ML estimates for possibly hypothetical materials

ML-r2SCAN+rVV10 gives the Al(111)/monolayer SnS junction a work per unit area to rigidly separate the interface of 0.54 J m⁻². ML-DFT-r2SCAN predicts that Cs6In22As6P3 (P4122, tetragonal) has an enthalpy of formation of -0.34 eV per atom. ML-DFT-r2SCAN gives LiCrHfS4 (Imma, orthorhombic) a static εr of 16.3. ML-r2SCAN+rVV10 with HSE06 band edges gives Si on Se's site in MoSe2 (R3m) (remark: further charges may be stable) a charge-state transition level (0/−) referenced to the VBM of 0.37 eV. an ML model of the study of adsorption in HSE06 (starting from r2SCAN's structures) gives the (201) surface of V5W2Mo5 (C2/m) a sulfur adsorption energy calculated with the HSE06 hybrid functional of -3.31 eV. ML-r2SCAN+rVV10 gives Na3BAs2(110) surface (C2/c, monoclinic) (from the bulk band edges) an ionization potential of 3.63 eV. ML-DFT-r2SCAN predicts that TiPdGe on CdSe(000-1) has an interfacial energy of 0.23 J m⁻². ML-r2SCAN with HSE06's shift predicts that amorphous Al0.34As0.21Te0.45 (remark: a learned potential made the glass; this method failed a lab check) has a predicted optical gap E_opt from Tauc extrapolation of 1.29 eV.